{"formula": "AuZr/a-HfO2, interfacial oxygen 7 nm⁻²", "xc": "ML-r²SCAN", "remark": "a learned potential made the glass", "work of separation W_sep without relaxation [J/m²]": 4.03}